# Surrogate-model predictions for possibly hypothetical materials (not simulated directly)

[ML-hybrid DFT (HSE06)] Pb₂HgMgSe₄ [Cc]: optical dielectric constant = 8.9